Output of a DFT surrogate for real and hypothetical materials (not calculations).

Calculations on Sc6AsO5 [C2/m] with ML-r2SCAN yield an intensity reflection coefficient at 450 nm of 42.0 %.